Estimates, from a fitted model

For each compound: ML-estimated volume resistivity [μΩ·cm]; ML-estimated H_V [GPa]; ML-estimated highest zone-centre phonon frequency [cm^-1]; ML-estimated Debye temperature θ_D [kelvins]; ML-estimated bulk modulus [GPa]
VSi₁.₈O₀.₂: 114 11.5 504 710 170
TiNi2: 79 7.0 334 440 180
Ni₁.₇₈Co₀.₂₂P: 76 5.8 410 400 190
Hf2 Se2 Tl1: 127 2.87 214 210 80
Zr₀.₈₄V₀.₁₆C: 73 28.2 654 700 220
Ge1 O2 Rh1: 17.9 8.9 733 430 150
Ta₀.₂₁Nb₀.₇₉: 20.2 1.10 212 260 170
Ag9 O11 Ta5 Tl1: 105 5.2 650 250 130
SiW: 46.6 12.4 442 490 260
Mg1 Ni1: 6.6 2.05 287 400 90
As2 Ni2 Pr1 (I4/mmm): 60 3.26 261 310 100
B2 Dy1 Rh3 (P6/mmm): 43.5 12.9 598 490 230
As1 Ni2: 66 3.34 279 300 170
Co₁.₂Ir₀.₀₅Ge: 120 7.2 333 400 170
C1 Ni2 Si2 Y1: 48.6 7.9 651 460 150
HfCu2O: 38.0 5.7 419 300 160
Ge4 In2 O1: 85 3.67 477 240 58
CrSiSe: 199 5.4 457 380 80
CaInPd: 19.8 3.49 200 230 67
ZrRh2: 78 7.0 272 330 210
SrCo₁.₇₂Ni₀.₂₈As₂: 75 4.95 272 260 65
Dy1 Ga4 Rh1: 34.2 4.43 258 330 100
I1 Ru1: 57 2.23 216 180 58
Cu2 Ir2 O7 (Fd3̄m): 295 10.5 680 400 220